Machine-learning estimates, not calculations

Formula & Theory & Work of separation W_sep [J m-2] \\
\hline
Cmcm Hf3AlN(001) on P63/mmc NbSe2(0001) & ML-r2SCAN+rVV10 & 2.2 \\